lanthanum zirconate (110) (Fd-3m)/Bi2TeO6(010) (Cmce) heterojunction
functional: ML-r2SCAN+rVV10 with HSE06 band edges
valence offset (film less substrate): 0.07 eV

sodium bromide (110) (Fm-3m)/alumina(0001) (R-3c) heterojunction
functional: ML-r2SCAN+rVV10 with HSE06 band edges
valence offset (film less substrate): 0.92 eV

P21/c Bi2O3(010) on P4/nmm NdSF(001)
functional: ML-r2SCAN+rVV10 with HSE06 band edges
remark: 4f levels left out
valence offset (film less substrate): -0.11 eV

potassium telluride (111) (Fm-3m)/hafnium oxide (111) (Fm-3m) heterojunction
functional: ML-r2SCAN+rVV10 with HSE06 band edges
valence offset (film less substrate): 3.39 eV

CaPdF6(11-20) (R-3)/zinc telluride (110) (F-43m) heterojunction
functional: ML-r2SCAN+rVV10 with HSE06 band edges
valence offset (film less substrate): -3.78 eV

lead titanate (100) (P4mm)/SrN6(011) (Fddd) heterojunction
functional: ML-r2SCAN+rVV10 with HSE06 band edges
valence offset (film less substrate): 0.67 eV

arsenic triselenide (010) (P2_1/c)/ruthenium diantimonide (010) (Pnnm) heterojunction
functional: ML-r2SCAN+rVV10 with HSE06 band edges
valence offset (film less substrate): -0.34 eV

lanthanum oxide (0001) (P-3m1)/rubidium hexachlorotellurate (110) (Fm-3m) heterojunction
functional: ML-r2SCAN+rVV10 with HSE06 band edges
valence offset (film less substrate): 0.68 eV

calcium sulfide (100) (Fm-3m)/Mg3NF3(100) (Pm-3m) heterojunction
functional: ML-r2SCAN+rVV10 with HSE06 band edges
valence offset (film less substrate): 0.73 eV

P42/nmc ZrO2(001) on P63/mmc YSF(0001)
functional: ML-r2SCAN+rVV10 with HSE06 band edges
valence offset (film less substrate): -1.86 eV

aluminum phosphide (110) (F-43m)/zinc tin phosphide (110) (I-42d) heterojunction
functional: ML-r2SCAN+rVV10 with HSE06 band edges
valence offset (film less substrate): -0.80 eV

SrMg2Bi2(0001) (P-3m1)/indium phosphide (100) (F-43m) heterojunction, lattice match 2
functional: ML-r2SCAN+rVV10 with HSE06 band edges
valence offset (film less substrate): 0.88 eV